Surrogate-model predictions

TaGe2(10-10) (P6222) on top of TlBr(110) (Pm-3m) by ML-predicted r2SCAN+rVV10 (remark: this method failed a lab check: work of separation) -> work of separation W_sep 1.15 J m-2
I4/mmm NbGa3(001) on P6/mmm YGa2(10-11) by ML-predicted r2SCAN+rVV10 -> work of separation W_sep 2.51 J m-2
I4/mmm TiGa3(112) on C2/c BiVO4(010) by ML-predicted r2SCAN+rVV10 (remark: this method failed a lab check: work of separation) -> work of separation W_sep 1.49 J m-2
Ta6S(001) (C2/c) on top of Ti5Te4(100) (I4/m) by ML-predicted r2SCAN+rVV10 -> work of separation W_sep 1.84 J m-2
Pt(100) (Fm-3m) on top of CaAgAs(10-10) (P-62m) by ML-predicted r2SCAN+rVV10 (remark: this method failed a lab check: work of separation) -> work of separation W_sep 3.18 J m-2
Pd(110) (Fm-3m) on top of SiTe2(0001) (P-3m1) by ML-predicted r2SCAN+rVV10 -> work of separation W_sep 2.45 J m-2
Mo(110) on LaGaO3(120) (orthorhombic perovskite structure) by ML-predicted r2SCAN+rVV10 (remark: this method failed a lab check: a work of adhesion's change between two substrates) -> work of separation W_sep 1.92 J m-2
P63/mmc Mg(10-11) on Pm-3n Mo3Ga(100) by ML-predicted r2SCAN+rVV10 -> work of separation W_sep 2.59 J m-2